crystal, system, functional, remark, result
monoclinic TaSe3 (001)/orthorhombic Bi2SiO5 (110) stack, -, ML-r2SCAN+rVV10, this method failed a lab check, work of separation 0.29 J/m²
film of orthorhombic Cu2GeTe3 (010) on cubic C (100), -, ML-r2SCAN+rVV10 with HSE06 band edges, this method failed a lab check, electron barrier 4.19 eV
nordenskiöldine (CaSn(BO3)2), substitutional fluorine impurity at the oxygen site (F(O)), ML-DD-RSH-CAM, further charges may be stable, transition level above valence band (0/-1) 6.66 eV
"CaxPb1−xSnO3 (x = 0.5)/PbHfO3 heterojunction, coherently strained to (001)-oriented BiScO3", -, an ML model of a dielectric-dependent hybrid+SOC, this method failed a lab check, electron barrier from the first layer into the second 0.11 eV